Estimated by a model fitted to DFT

formula  method  remark  work of interfacial separation per unit area [J/m^2]
Ni(111)/SiO$_{2}$(0001) (quartz type)  ML-r²SCAN+rVV10  this method failed a lab check: a work of adhesion's change between two substrates  0.36